Estimates, from a fitted model

For each compound: ML-estimated band gap energy [electron volts]; ML-estimated shear modulus G [GPa]; ML-estimated enthalpy of formation from the elements [eV/at.]
CsO2Br3 (Cmcm): 2.8 5.0 -0.64
Sr2ZnK2(SO)2: 3.5 27 -2.1
TbYbP2O8: 4.3 65 -3.3
TaPdNO2 (Pm-3m, no. 221): 1.4 110 -1.5
KAg3TiSe4 (P-43m, no. 215): 1.7 9 -0.72
InAsS4: 2.8 12 -0.35
BaP8: 1.4 22 -0.41
CsCrFe2SeS3: 0.62 18 -0.9
Cd3LiSbSe6: 1.6 15 -0.61
AsSiGe: 1.0 31 -0.15
Ca0.9Nb0.1MgZnN2: 2.5 71 -0.8
Hg0.95Zn0.05S: 1.3 15 -0.29
Sm1.84Cr0.16S3: 1.9 39 -2.2
La0.3Y0.7GaO3 (R-3c): 5.0 80 -3.1
PBSe4: 2.2 10 -0.21
Zn3Se4: 1.8 23 -0.67
MoS1.96Te0.04: 1.8 39 -1.0
Ca2PrInSe5: 2.2 24 -1.8
AuBrO: 1.3 14 -0.10
BaCo2O4: 1.2 37 -1.9
Zn3(AsS4)2: 2.4 19 -0.50
(NH4)2SnBr6: 2.9 6.5 -0.61
La3InGe0.49Si0.01S7: 2.6 27 -1.9
CrSb(BO3)2: 2.8 65 -2.3